Within ML-DFT (r2SCAN), ZrB2 deposited on SiGe(001) is found to have an interface energy of 1.94 J/m².

Within ML-DFT (r2SCAN), BaSi deposited on InAlP2(001) is found to have an interface energy of -0.56 J/m².